# Surrogate-model predictions for possibly hypothetical materials (not calculations)

[ML-r²SCAN+rVV10] AuSbO4 in P-1: effective hole mass for density of states calculations = 6.1 m₀
[ML-r²SCAN] hexagonal strontium zinc oxide SrZn3O4 in P-62c, #190: effective hole mass for density of states calculations = 4.8 m₀